Properties predicted by machine learning for possibly hypothetical materials:

When Al₀.₆₅Si₀.₃₅O₁.₀₂N₀.₄₄ glass is calculated with an ML model of a learned potential, the mass density ρm is 2.85 g/cm^3. We ran an ML model of a learned potential on Al₀.₄₄Mg₀.₄₂Y₀.₁₄O₀.₉₄N₀.₂₃ glass and found that its mass density ρm is 3.32 g/cm^3. When Te₄₃Si₂₈Se₂₃Ge₆ glass is calculated with an ML model of a learned potential, the mass density ρm is 3.96 g/cm^3. We ran an ML model of a learned potential on Se₇₄In₁₂Si₇Sb₇ glass and found that its mass density ρm is 4.52 g/cm^3. We ran an ML model of a learned potential on Al₂O₃-SiO₂-TiO₂ glass (molar ratio 30.7:60.1:9.2) and found that its mass density ρm is 2.51 g/cm^3. We ran an ML model of a learned potential on Te₅₄Ge₄₆ glass and found that its mass density ρm is 5.47 g/cm^3. When SrO-SiO₂-Sc₂O₃ glass (molar ratio 50.8:41.1:8.1) is calculated with an ML model of a learned potential, the mass density ρm is 3.70 g/cm^3. When Al₂O₃-SrO-TiO₂ glass (molar ratio 70.9:17.1:12) is calculated with an ML model of a learned potential, the mass density ρm is 3.17 g/cm^3. When amorphous S94Mg6 oxide is calculated with an ML model of a learned potential, the mass density ρm is 2.91 g/cm^3. We ran an ML model of a learned potential on amorphous Al43Si37Sr20 oxynitride with 29% N and found that its mass density ρm is 3.20 g/cm^3. When Al₂O₃-La₂O₃ glass (33 mol% La₂O₃, balance Al₂O₃) is calculated with an ML model of a learned potential, the mass density ρm is 4.27 g/cm^3. We ran an ML model of a learned potential on amorphous S82Ti18 oxide and found that its mass density ρm is 3.08 g/cm^3.